Estimated by a model fitted to DFT

At the surrogate r2SCAN+rVV10 level, Cmcm ScGe2(010) on Fm-3m LiBr(100) (remark: this method failed a lab check: work of separation) shows a work of interfacial separation of 0.93 J/m2.
According to surrogate r2SCAN+rVV10, Pm-3m SrTl(110) on P63/mmc InSe(0001) (remark: this method failed a lab check: work of separation) has a work of interfacial separation of 0.65 J/m2.
At the surrogate r2SCAN+rVV10 level, the cubic iron (110)/cubic iridium (111) interface shows a work of interfacial separation of 5.65 J/m2.
According to surrogate r2SCAN+rVV10, the B20 PdGa (100)/monoclinic Pt5Se4 (001) interface has a work of interfacial separation of 1.49 J/m2.
According to surrogate r2SCAN+rVV10, a scandium (0001)/B-terminated magnesium diboride (10−14) stack (remark: this method has passed no lab check, and failed one on pairs that react) has a work of separation (WoS) of 2.92 J/m2.
At the surrogate r2SCAN+rVV10 level, the rhombohedral nickel subsulfide (21-31)/hexagonal tungsten carbide (11-20) interface shows a work of interfacial separation of 2.51 J/m2.
At the surrogate r2SCAN+rVV10 level, the tetragonal magnesium fluoride (110)/hexagonal cadmium sulfide (11-20) interface shows a work of interfacial separation of 0.33 J/m2.
At the surrogate r2SCAN+rVV10 level, P-62m Pt2Ge(10-11) on Pm-3m TmIn3(110) shows a work of interfacial separation of 3.11 J/m2.
At the surrogate r2SCAN+rVV10 level, the tetragonal AlInAs2 (112) [zincblende (110)]/orthorhombic iron diphosphide (101) interface shows a work of interfacial separation of 1.53 J/m2.
According to surrogate r2SCAN+rVV10, Pm-3n Mo3Si(100) on P3121 AlAsO4(10-12) (remark: this method failed a lab check: work of separation) has a work of interfacial separation of 2.78 J/m2.
According to surrogate r2SCAN+rVV10, the tetragonal Nb3Si (100)/orthorhombic AlGaN2 (100) [wurtzite (11-20)] interface (remark: this method failed a lab check: work of separation) has a work of interfacial separation of 3.05 J/m2.
At the surrogate r2SCAN+rVV10 level, I4/mcm CuAl2(211) on Imm2 Cu2SnTe3(010) shows a work of interfacial separation of 1.07 J/m2.
At the surrogate r2SCAN+rVV10 level, the hexagonal AuSn (10-10)/rock-salt thorium monophosphide (100) interface shows a work of interfacial separation of 1.34 J/m2.
At the surrogate r2SCAN+rVV10 level, Ir(001) on TiO2-ended SrTiO3(001) (cubic perovskite structure) (remark: this method failed a lab check: a work of adhesion's change between two substrates) shows a work of separation (WoS) of 1.92 J/m2.
At the surrogate r2SCAN+rVV10 level, the tetragonal cobalt distannide (110)/rutile iridium oxide (101) interface shows a work of interfacial separation of 2.36 J/m2.
According to surrogate r2SCAN+rVV10, the cubic potassium tantalate (110)/rhombohedral KErS2 (10-14) interface has a work of interfacial separation of 0.75 J/m2.
At the surrogate r2SCAN+rVV10 level, the fcc copper (100)/orthorhombic bismuth metasilicate (110) interface (remark: this method failed a lab check: work of separation) shows a work of interfacial separation of 1.06 J/m2.
According to surrogate r2SCAN+rVV10, P63/mmc NiAs(10-11) on C2/m Nb6C5(11-1) has a work of interfacial separation of 3.39 J/m2.
At the surrogate r2SCAN+rVV10 level, the orthorhombic platinum monogermanide (101)/tetragonal niobium phosphide (103) interface shows a work of interfacial separation of 2.24 J/m2.
According to surrogate r2SCAN+rVV10, P21/m HfS3(001) on Fddd Sc2S3(001) has a work of interfacial separation of 0.45 J/m2.
According to surrogate r2SCAN+rVV10, the trigonal tin disulfide (0001)/hexagonal zinc sulfide (10-10) interface has a work of interfacial separation of 0.3 J/m2.
According to surrogate r2SCAN+rVV10, I4/mmm In(110) on P63mc GaN(0001)B (remark: this method failed a lab check: work of separation) has a work of interfacial separation of 2.2 J/m2.
According to surrogate r2SCAN+rVV10, the hexagonal Pt2B (0001)/cubic BaNbO3 (100) interface has a work of interfacial separation of 2.11 J/m2.
According to surrogate r2SCAN+rVV10, the orthorhombic hafnium pentatelluride (010)/orthorhombic zirconium pentatelluride (010) interface has a work of interfacial separation of 0.32 J/m2.
At the surrogate r2SCAN+rVV10 level, the bcc molybdenum (110)/hexagonal lithium peroxide (11-20) interface (remark: this method failed a lab check: work of separation) shows a work of interfacial separation of 5.25 J/m2.
At the surrogate r2SCAN+rVV10 level, Hf(0001) on Ti-ended Ti2SnC(0001) (211 MAX structure) (remark: this method has passed no lab check, and failed one on pairs that react) shows a work of separation (WoS) of 4.02 J/m2.
According to surrogate r2SCAN+rVV10, the A15 trichromium silicide (100)/cubic V3Sn (100) interface has a work of interfacial separation of 4.35 J/m2.
According to surrogate r2SCAN+rVV10, the rhombohedral KPrO2 (10-14)/cubic lead sulfide (100) interface has a work of interfacial separation of 0.49 J/m2.
At the surrogate r2SCAN+rVV10 level, the cubic lead sulfide (100)/monoclinic neodymium diselenide (100) interface shows a work of interfacial separation of 0.83 J/m2.
According to surrogate r2SCAN+rVV10, the fcc aluminum (100)/α2-Ti3Al (0001) interface has a work of interfacial separation of 3.43 J/m2.
At the surrogate r2SCAN+rVV10 level, Pbcn V2C(110) on F-43m BeS(100) (remark: this method failed a lab check: work of separation) shows a work of interfacial separation of 2.71 J/m2.
At the surrogate r2SCAN+rVV10 level, the rutile ruthenium dioxide (100)/hexagonal LiPd (10-10) interface shows a work of interfacial separation of 2.7 J/m2.